Output of a DFT surrogate for possibly hypothetical materials (not first-principles results):

With ML-DFT-HSE06, we obtain for monoclinic V3MoO20As4 [P2, no. 3] an estimated electronic band gap of 2.4 eV.

Calculations on orthorhombic ZrAlFeO5 [Cmc2_1, no. 36] with ML-DFT-r2SCAN yield an elastic shear modulus of 72 GPa.